Surrogate-model predictions

- baddeleyite-type HfO2, As_Hf-Sn_Hf complex: estimated HSE06 pair binding energy for a Fermi level at mid-gap 0.19 eV